{"formula": "Al15 As32 Ga16 In1(301) surface", "sg": "#121", "case": "from the bulk band edges", "xc": "ML-HSE06", "ionization potential (IP) [eV]": 5.51}
{"formula": "Cr1 S3 Y1(001) surface", "sg": "#62", "case": "from the bulk band edges", "xc": "ML-r2SCAN", "ionization potential (IP) [eV]": 5.48}
{"formula": "Ra1 Ru1 S4(100) surface", "sg": "#14", "case": "from the bulk band edges", "xc": "ML-r2SCAN", "ionization potential (IP) [eV]": 4.45}
{"formula": "Ni2InAlO5", "sg": "C2/m", "case": "(11-2) surface, from the bulk band edges", "xc": "ML-HSE06", "ionization potential (IP) [eV]": 6.43}
{"formula": "K5CdP2I", "sg": "P63/mmc", "case": "(20-21) surface, from the bulk band edges", "xc": "ML-r²SCAN+rVV10", "ionization potential (IP) [eV]": 2.42}
{"formula": "LiGa2Ag3Se3S2", "sg": "P4/mmm", "case": "(100) surface, from the bulk band edges", "xc": "ML-HSE06", "ionization potential (IP) [eV]": 5.52}
{"formula": "Bi3 O6 Sc1(001) surface", "sg": "#11", "case": "from the bulk band edges", "xc": "ML-r²SCAN+rVV10", "ionization potential (IP) [eV]": 5.27}
{"formula": "Fe2 Si1 Ti1(100) surface", "sg": "#225", "case": "from the bulk band edges", "xc": "ML-HSE06", "ionization potential (IP) [eV]": 4.10}
{"formula": "Tl2TeCl6", "sg": "P4/mnc", "case": "(112) surface, from the bulk band edges", "xc": "ML-HSE06", "ionization potential (IP) [eV]": 7.19}
{"formula": "In2 O18 Sc4 Te3(001) surface", "sg": "#25", "case": "from the bulk band edges", "xc": "ML-r2SCAN", "ionization potential (IP) [eV]": 7.39}
{"formula": "Ba3 La4 O9(112̄3) surface", "sg": "#155", "case": "from the bulk band edges", "xc": "ML-r2SCAN", "ionization potential (IP) [eV]": 3.62}
{"formula": "Hg2 Mg2 Se3 Te1(101) surface", "sg": "#5", "case": "from the bulk band edges", "xc": "ML-r²SCAN+rVV10", "ionization potential (IP) [eV]": 5.94}
{"formula": "Ba1 Mg1 O5 Y2(011) surface", "sg": "#62", "case": "from the bulk band edges", "xc": "ML-HSE06", "ionization potential (IP) [eV]": 5.29}
{"formula": "GeSb4Te7", "sg": "P-3m1", "case": "(10-10) surface, from the bulk band edges", "xc": "ML-HSE06", "ionization potential (IP) [eV]": 4.49}
{"formula": "K8 Pd6 Se13(0001) surface", "sg": "#166", "case": "from the bulk band edges", "xc": "ML-r²SCAN+rVV10", "ionization potential (IP) [eV]": 3.99}
{"formula": "MgGeP2", "sg": "I-42d", "case": "(001) surface, from the bulk band edges", "xc": "ML-HSE06", "ionization potential (IP) [eV]": 5.88}
{"formula": "Ag1 Nb1 Rb2 Se4(010) surface", "sg": "#70", "case": "from the bulk band edges", "xc": "ML-HSE06", "ionization potential (IP) [eV]": 5.66}
{"formula": "Cu2AgHgAsS5", "sg": "Pm", "case": "(102) surface, from the bulk band edges", "xc": "ML-HSE06", "ionization potential (IP) [eV]": 5.79}
{"formula": "nickel iodide(101̄1) surface", "sg": "#166", "case": "from the bulk band edges", "xc": "ML-r²SCAN+U+rVV10", "ionization potential (IP) [eV]": 6.45}
{"formula": "Ba3 Cl2 Lu2 O5(112) surface", "sg": "#139", "case": "from the bulk band edges", "xc": "ML-r2SCAN", "ionization potential (IP) [eV]": 3.84}
{"formula": "Am1 O3 Rb1(111) surface", "sg": "#221", "case": "from the bulk band edges", "xc": "ML-r2SCAN", "ionization potential (IP) [eV]": 4.34}
{"formula": "barium hydroxide(101) surface", "sg": "#62", "case": "from the bulk band edges", "xc": "ML-HSE06", "ionization potential (IP) [eV]": 5.99}
{"formula": "Sr2La3PaN6", "sg": "C2/m", "case": "(100) surface, from the bulk band edges", "xc": "ML-HSE06", "ionization potential (IP) [eV]": 3.07}
{"formula": "Ca2CoAsO6", "sg": "P21/c", "case": "(010) surface, from the bulk band edges", "xc": "ML-HSE06", "ionization potential (IP) [eV]": 7.71}